Estimated by a model fitted to DFT

formula	symmetry	system	functional	remark	ε(+4/+3) − E_v [eV]
HfO2	Pca21	interstitial Fe next to interstitial N	surrogate HSE06 hybrid DFT	shallow levels aren't counted	1.47